| Formula | Functional | Interfacial energy [J/m^2] |
|---|---|---|
| RhTe₂/GaN(0001̄) contact | ML-DFT-r2SCAN | 1.56 |
| Cu₂As/Si(100) contact | ML-DFT-r2SCAN | 0.46 |